Estimated by a model fitted to DFT

{"formula": "monoclinic HfO2", "case": "K_i defect next to the Ba_Hf substitutional defect", "xc": "estimated HSE06", "binding energy for E_F pinned at the host's own trapped hole's level [eV]": -0.17}